Neural-network predictions for materials that may not exist (not first-principles results).

ML-r2SCAN meta-GGA predicts that Zr6V3Ge6Ir2Os (Pmm2) has a real part of the dielectric function at 633 nm of 6.

ML-r2SCAN meta-GGA predicts that TiRhGa (P63/mmc) has a real part of the dielectric function at 633 nm of -4.

ML-r2SCAN meta-GGA gives Au2NIr3 (P4/mmm) a real part of the dielectric function at 633 nm of -11.

ML-r2SCAN meta-GGA gives Hf5Ca (Cmmm) a real part of the dielectric function at 633 nm of -3.